Estimates, from a fitted model

# ML-estimated static relative permittivity
CaFeAsNaO5 10
I2O7 (space group C2/c) 7.5
Rb3Er0.98Tm0.02P2O8 9
O9PPr3Si (space group P21/c) 13
BaTiO2.97S0.03 270
Li2.12As0.8Se0.88 12
Zn4Ta2O9 14
O6SiSrY2 13
Ba2Dy0.95Tm0.05NbCe0.018O6.04 (space group I4/m) 40
CaO7Si2Sr2 (space group P-421m) 9
KBeF3 (potassium trifluoroberyllate) 5.4
Bi5Ca2Ge2O16P 29
Ca3P2S8 10
GaO3Tb 16
åkermanite-type Ba2Ge2MnO7 10
MnMoO6Te 14
BeGeP2 11
AlH2KO5Ti 9
Li7O14PSi4 6.1
CoHo2O4 16
MgO6N2 4.5
Cd2Eu2Nb2O15Sb2 20
ReCl0.646S2.584 9
Na0.2Ag0.8Br 10
CuEr2S4 (space group I4/mmm) 14
Al0.71In0.29N 10
Ba2YbNbCe0.0173Nd0.0007O6.04 34
Sr1.9Ca0.1TiO4 47
Sr2Ti(GeO4)2 21
ClCu3O8S2Tm 8
Ca2CsNb3Se10 26
Sn1.18As0.82N3.03O0.12 13